Surrogate-model predictions

Pm-3m TmTl(111) on P3112 V6C5(0001) by surrogate r²SCAN+rVV10 → work of separation 3.4 J/m²
film of As(0001) on RuO2(100) by surrogate r²SCAN+rVV10 → work of separation 0.7 J/m²
film of LaNi2(110) on Pd(100) by surrogate r²SCAN+rVV10 → work of separation 3.9 J/m²
film of V3Sn(111) on ThO2(111) by surrogate r²SCAN+rVV10 (remark: this method failed a lab check: work of separation) → work of separation 2.3 J/m²
film of ThRh3(110) on Ba3As14(010) by surrogate r²SCAN+rVV10 (remark: this method failed a lab check: work of separation) → work of separation 3 J/m²
P42/mnm RuO2(110) on P4/mbm Nb3B2(100) by surrogate r²SCAN+rVV10 → work of separation 5 J/m²
Pm-3m LaMg(110) on Pm-3m YbPd(111) by surrogate r²SCAN+rVV10 → work of separation 2.5 J/m²
RuAl(110) on WO3(001) by surrogate r²SCAN+rVV10 (remark: this method failed a lab check: a work of adhesion's change between two substrates) → work of separation 1.1 J/m²
P4/mmm FePt(101) on Fd-3m LuIr2(111) by surrogate r²SCAN+rVV10 → work of separation 4.2 J/m²
film of SrMg(111) on Tm2O2S(0001) by surrogate r²SCAN+rVV10 (remark: this method failed a lab check: work of separation) → work of separation 1.5 J/m²
Fd-3m TiW(110) [bcc (110)] on P2/c InNbO4(110) by surrogate r²SCAN+rVV10 (remark: this method failed a lab check: work of separation) → work of separation 2.9 J/m²
film of FePd(001) on WSi2(001) by surrogate r²SCAN+rVV10 → work of separation 4.3 J/m²
film of NdHg(110) on VB(010) by surrogate r²SCAN+rVV10 → work of separation 3.1 J/m²
Pm-3m YbPd(110) on I4/mmm ZrAl3(001) by surrogate r²SCAN+rVV10 → work of separation 2.7 J/m²
P-6m2 WC(11-20) on P21 HfZrO4(10-2) [ferroelectric hafnia (210)] by surrogate r²SCAN+rVV10 (remark: this method failed a lab check: work of separation) → work of separation 2.4 J/m²
Pd(111) on Mo2N(100) by surrogate r²SCAN+rVV10 (remark: this method has passed no lab check, and failed one on pairs that react) → work of separation 3.7 J/m²